O$_4$Rb$_6$Zn (#186) / ML-r2SCAN meta-GGA / largest harvesting figure 0.3 GPa
Cd$_3$SeTe$_2$ (#9) / ML-r2SCAN+rVV10 and r2SCAN / largest harvesting figure 0.2 GPa
FeO$_{13}$Pd$_2$V$_4$ (#8) / ML-r2SCAN and HSE06 / largest harvesting figure 1.7 GPa
Ga$_5$Rb$_3$Se$_7$Te$_3$Zn (#81) / ML-r2SCAN+rVV10 and r2SCAN / largest harvesting figure 0.0 GPa
Ag$_2$BaGeSe$_4$ (#23) / ML-r2SCAN+rVV10 and r2SCAN / largest harvesting figure 0.1 GPa
As$_4$Mg$_2$SiSn (#82) / ML-r2SCAN meta-GGA / largest harvesting figure 0.1 GPa
rhombohedral Ba2 H8 Pd1 Rh1 Sr2 (R3) / ML-r2SCAN meta-GGA / largest harvesting figure 1.3 GPa
Ag$_6$Au$_2$HfS$_{12}$Ti$_3$ (#4) / ML-r2SCAN+rVV10 and r2SCAN / largest harvesting figure 0.9 GPa
CaCoS$_2$ (#160) / ML-r2SCAN+rVV10 and r2SCAN / largest harvesting figure 2.0 GPa
F$_9$LiRh$_2$Sc$_8$Sn$_2$ (#43) / ML-PBEsol+U / largest harvesting figure 1.1 GPa
CuFeMo$_2$O$_6$ (#146) / ML-r2SCAN+U and HSE06 / largest harvesting figure 3.6 GPa
GaInSe$_3$ (#36) / ML-r2SCAN+rVV10 and r2SCAN / largest harvesting figure 0.4 GPa
Y2Ag2O2SeS (P4mm) / ML-r2SCAN meta-GGA / largest harvesting figure 0.3 GPa
monoclinic KSmSiSe<sub>4</sub> (P2<sub>1</sub>) / ML-r2SCAN+rVV10 and r2SCAN / largest harvesting figure 0.4 GPa
AsSe$_2$Te (#1) / ML-r2SCAN+rVV10 and r2SCAN / largest harvesting figure 0.4 GPa
AsCa (#189) / ML-r2SCAN meta-GGA / largest harvesting figure 0.2 GPa